ML-r2SCAN+U+rVV10 gives FeSr₂F₆ (P1̄, #2) a DOS-weighted average phonon frequency ω_av of 229 cm-1.